Surrogate-model predictions for real and hypothetical materials.

Formula, Space group, Functional, Volume-specific absorption cross-section σ_abs/V of a small sphere in H₂O (700–1350 nm) [μm²/μm³]
Pt6Pd5Al, Immm, ML-r2SCAN, 2.57
Zn9Pd3Sr, "C2/m, monoclinic", ML-r2SCAN, 2.80
CeTb2B6, "Pbam, orthorhombic", ML-r2SCAN, 6.60
Ni7ScSr2P3, "I-4m2, tetragonal", ML-r2SCAN, 5.91
Al2AgLa8, "Immm, orthorhombic", ML-r2SCAN, 3.70
GeRh2Pt4, "C2/m, monoclinic", ML-r2SCAN, 2.56
MgAlGa4, Pmma, ML-r2SCAN, 1.18
IrPd3B2, C2/m, ML-r2SCAN, 5.88
AuPd6SnMg2Ca, "Imm2, orthorhombic", ML-r2SCAN, 5.56
Ba6Sc5Si3Rh3O25, "Fm-3m, cubic", ML-r2SCAN, 1.50
Rh2OsFeAl6Er2, "Cm, monoclinic", ML-r2SCAN, 5.20
Al4GaNi, "I41/amd, tetragonal", ML-r2SCAN, 8.11
Co4Sc6LaGe3, "I-4m2, tetragonal", ML-r2SCAN, 4.51
Pt7Ni2Ca3, "R-3m, rhombohedral", ML-r2SCAN, 3.94
TiSc2SiN2, "C2/m, monoclinic", ML-r2SCAN, 5.63
Zn4AuRh3, "Pmmm, orthorhombic", ML-r2SCAN, 5.95
Mo3Fe6Nb3C2, "I-42m, tetragonal", ML-r2SCAN, 3.57
AlTi4AsN2, "P-6m2, hexagonal", ML-r2SCAN, 4.94
SnPtFeV, "F-43m, cubic", ML-r2SCAN, 5.28
Co9CuV2, "P4/mmm, tetragonal", ML-r2SCAN, 2.71
ZnPt6Ir, "C2/m, monoclinic", ML-r2SCAN, 2.27
Ca2Si6P5, "I4/mmm, tetragonal", ML-r2SCAN, 4.91
Ca2ZrRh2, Immm, ML-r2SCAN, 6.54
RuVTa3, "Pmma, orthorhombic", ML-r2SCAN, 3.73
ErPdAs, Pnma, ML-r2SCAN, 2.48
ZnNi5Co4, "Cmmm, orthorhombic", ML-r2SCAN, 3.77
SnTc9Hf5N7, "R-3m, rhombohedral", ML-r2SCAN, 4.34
Rh2LaAs, "R-3, rhombohedral", ML-r2SCAN, 4.43
ZnAu2Sc, "P4/mmm, tetragonal", ML-r2SCAN, 4.59
Pd3Sn3Co3GaAl2Ba3, "P4/nmm, tetragonal", ML-r2SCAN, 6.24
Al25Ta2Zr3Ca8Sr12, "P3m1, trigonal", ML-r2SCAN, 5.41
Fe2Au3Zn2, C2/m, ML-r2SCAN, 4.05